Estimates from a network trained on simulations for known or invented materials (not simulated directly):

Compound  Space group  Method  Remark  top zone-centre optical mode [cm⁻¹]
LiFeSi2S6  Pmn21  ML-r2SCAN+U  without LO-TO splitting  599